Machine-learning estimates for materials that may not exist:

Nb4Ni3 (space group I4/mmm, tetragonal) / ML-DFT (r2SCAN) / imaginary dielectric function ε2 (interband only) at 5 eV: 13.0
MgNiAgIr (space group Amm2) / ML-DFT (r2SCAN) / imaginary dielectric function ε2 (interband only) at 5 eV: 5.84
CrSP (space group P-62m) / ML-DFT (r2SCAN) / imaginary dielectric function ε2 (interband only) at 5 eV: 12.1
Fe4Au5Ag (space group P4/mmm, tetragonal) / ML-DFT (r2SCAN) / imaginary dielectric function ε2 (interband only) at 5 eV: 5.85